CsNaOsO4 (I-4)
functional: ML-r2SCAN shifted to the HSE06 gap
Δn (long-wavelength limit): 0.092

ordered BaSe0.2S0.8 (C2/m)
functional: ML-r2SCAN shifted to the HSE06 gap
Δn (long-wavelength limit): 0.0012

CsTlPbBr4 (I4mm)
functional: ML-r2SCAN+rVV10 shifted to the HSE06 gap
Δn (long-wavelength limit): 0.079

Ca2PaWO8 (P2/m)
functional: ML-r2SCAN shifted to the HSE06 gap
Δn (long-wavelength limit): 0.42

La5P4N (I4)
functional: ML-r2SCAN+rVV10 shifted to the HSE06 gap
Δn (long-wavelength limit): 0.209

Sc3Fe8Mo7O34 (Imma)
functional: ML-r2SCAN+U+rVV10 shifted to the HSE06 gap
Δn (long-wavelength limit): 0.119

C9H13CuN4S4 (P-1)
functional: ML-r2SCAN+rVV10 shifted to the HSE06 gap
Δn (long-wavelength limit): 0.70

ScIrS3 (P21/m)
functional: ML-r2SCAN+rVV10 shifted to the HSE06 gap
Δn (long-wavelength limit): 0.29

NaLiGePbF6 (P-1)
functional: ML-r2SCAN+rVV10 shifted to the HSE06 gap
Δn (long-wavelength limit): 0.030

SrDy2CuS5 (Pnma)
functional: ML-r2SCAN shifted to the HSE06 gap
Δn (long-wavelength limit): 0.237

BaThS3 (Pnma)
functional: ML-r2SCAN+rVV10 shifted to the HSE06 gap
Δn (long-wavelength limit): 0.0205

C15H11SiF2N2 (C2/c)
functional: ML-r2SCAN+rVV10 shifted to the HSE06 gap
Δn (long-wavelength limit): 0.77

MgMoF6 (R-3)
functional: ML-r2SCAN+U shifted to the HSE06 gap
Δn (long-wavelength limit): 0.0090

Li3Gd2(BO3)3 (P-1)
functional: ML-r2SCAN shifted to the HSE06 gap
Δn (long-wavelength limit): 0.043

Bi2W3O10(ThO3)2 (C2/c)
functional: ML-r2SCAN shifted to the HSE06 gap
Δn (long-wavelength limit): 0.061

Y2FeMnO6 (P21/c)
functional: ML-r2SCAN+U shifted to the HSE06 gap
Δn (long-wavelength limit): 0.090

Ca2CrV3O11 (P-1)
functional: ML-r2SCAN+U shifted to the HSE06 gap
Δn (long-wavelength limit): 0.106

rubidium dichromate (Rb2Cr2O7) (P-1)
functional: ML-r2SCAN shifted to the HSE06 gap
Δn (long-wavelength limit): 0.080

H28C15N8O12 (P-3m1)
functional: ML-r2SCAN+rVV10 shifted to the HSE06 gap
Δn (long-wavelength limit): 0.182

KAgTeO4 (C2)
functional: ML-r2SCAN shifted to the HSE06 gap
Δn (long-wavelength limit): 0.085

C6Rb12MnN8O4 (P-1)
functional: ML-r2SCAN+rVV10 shifted to the HSE06 gap
Δn (long-wavelength limit): 0.132

C12H8CuCl8AlO4 (C2/c)
functional: ML-r2SCAN+rVV10 shifted to the HSE06 gap
Δn (long-wavelength limit): 0.177

Ba2ZnO2F2 (I4/mmm)
functional: ML-r2SCAN shifted to the HSE06 gap + SOC
Δn (long-wavelength limit): 0.052

GdI5Br6 (P-1)
functional: ML-r2SCAN+rVV10 shifted to the HSE06 gap
Δn (long-wavelength limit): 0.85

BiAl(BO3)2 (C2)
functional: ML-r2SCAN shifted to the HSE06 gap + SOC
Δn (long-wavelength limit): 0.112

C9H9BrCuN5 (P-1)
functional: ML-r2SCAN+rVV10 shifted to the HSE06 gap
Δn (long-wavelength limit): 0.29

CsTl2YBr6 (R3)
functional: ML-r2SCAN shifted to the HSE06 gap + SOC
Δn (long-wavelength limit): 0.033

LiRhP2O7 (P21)
functional: ML-r2SCAN shifted to the HSE06 gap
Δn (long-wavelength limit): 0.060

K2Na2CrH7 (Cm)
functional: ML-r2SCAN shifted to the HSE06 gap
Δn (long-wavelength limit): 0.0091

Tb7RhBr12 (R-3)
functional: ML-r2SCAN+rVV10 shifted to the HSE06 gap
Δn (long-wavelength limit): 0.59

CsKSnTe3 (P-1)
functional: ML-r2SCAN+rVV10 shifted to the HSE06 gap
Δn (long-wavelength limit): 0.211